Estimates from a network trained on simulations for possibly hypothetical materials.

- VCo4Sn2 in R-3m: ML-r2SCAN meta-GGA average volume per atom 14.5 Å³ per atom
- Cu2MnPt9 in P4/mmm, tetragonal: ML-r2SCAN meta-GGA average volume per atom 14.6 Å³ per atom
- CdCl4Y in P-3m1, trigonal: ML-r²SCAN+rVV10 average volume per atom 27.9 Å³ per atom
- Ca2GaIr in R3m, rhombohedral: ML-r²SCAN+rVV10 average volume per atom 28.1 Å³ per atom